Estimates for ideal, clean interfaces

1. TbN(100) with a LiTl(111) overlayer: ML-predicted r2SCAN+rVV10 (remark: this method failed a lab check: work of separation) work of separation 1.11 J/m²